Neural-network predictions for known or invented materials

When ZrMnSr$_2$Te$_5$ (space group Cmc2$_1$) is calculated with ML-r2SCAN and PBEsol+U, the elastic constant C$_{66}$ is 24 GPa.
When Ti$_5$DyAsSe$_5$ (space group P1) is calculated with ML-r2SCAN+rVV10, the elastic constant C$_{66}$ is 62 GPa.
When ZrCuMg2 (space group Pmmn) is calculated with ML-DFT-r2SCAN, the elastic constant C$_{66}$ is 30 GPa.
We ran ML-DFT-r2SCAN on Ga$_4$Sn$_3$MgY$_2$ (space group Pbam) and found that its elastic constant C$_{66}$ is 27 GPa.
When TlKCl$_4$ (space group Pnna) is calculated with ML-r2SCAN+rVV10, the elastic constant C$_{66}$ is 7 GPa.
When Zn$_2$Ti$_6$LiN$_3$ (space group P-42m) is calculated with ML-DFT-r2SCAN, the elastic constant C$_{66}$ is 100 GPa.
When Al$_2$Be$_2$CaN$_4$ (space group Cm) is calculated with ML-DFT-r2SCAN, the elastic constant C$_{66}$ is 116 GPa.
When RuS (space group P4/nmm) is calculated with ML-r2SCAN+rVV10, the elastic constant C$_{66}$ is 109 GPa.
When PtSc$_6$S$_5$ (space group C2/m) is calculated with ML-r2SCAN+rVV10, the elastic constant C$_{66}$ is 63 GPa.
When BiY$_6$Te$_2$S$_3$ (space group C2/m) is calculated with ML-DFT-r2SCAN, the elastic constant C$_{66}$ is 43 GPa.
We ran ML-r2SCAN+U on BaNiRuS5 (space group P-1) and found that its elastic constant C$_{66}$ is 33 GPa.
When La5Mo4O16 (space group P1) is calculated with ML-DFT-r2SCAN, the elastic constant C$_{66}$ is 67 GPa.
We ran ML-r2SCAN+rVV10 on SnGeTe$_4$Rh$_2$ (space group C2/m) and found that its elastic constant C$_{66}$ is 40 GPa.
We ran ML-DFT-r2SCAN on Zr5Np5GaAg (space group P4/mmm) and found that its elastic constant C$_{66}$ is 41 GPa.
When BeCd$_4$Se$_5$ (space group I-4) is calculated with ML-r2SCAN+rVV10, the elastic constant C$_{66}$ is 25 GPa.
When PdS$_2$ (space group I-42d) is calculated with ML-r2SCAN+rVV10, the elastic constant C$_{66}$ is 18 GPa.
We ran ML-r2SCAN+rVV10 on PbK$_4$Se$_3$ (space group I4/mcm) and found that its elastic constant C$_{66}$ is 13 GPa.
We ran ML-r2SCAN+U on NiInO$_4$ (space group Cmcm) and found that its elastic constant C$_{66}$ is 41 GPa.
We ran ML-DFT-r2SCAN on MgZn24Co12Pt2 (space group I4/mmm) and found that its elastic constant C$_{66}$ is 56 GPa.
We ran ML-DFT-r2SCAN on AlCo$_2$Pd (space group I-4m2) and found that its elastic constant C$_{66}$ is 93 GPa.
We ran ML-DFT-r2SCAN on CuNbAs (space group Pmn2$_1$) and found that its elastic constant C$_{66}$ is 80 GPa.
When Si$_3$TiRh$_2$ (space group P4/mmm) is calculated with ML-DFT-r2SCAN, the elastic constant C$_{66}$ is 86 GPa.
We ran ML-DFT-r2SCAN on V$_5$RbS$_8$ (space group C2/m) and found that its elastic constant C$_{66}$ is 42 GPa.
When Sn$_2$AuCuS$_4$ (space group Fmm2) is calculated with ML-r2SCAN+rVV10, the elastic constant C$_{66}$ is 16 GPa.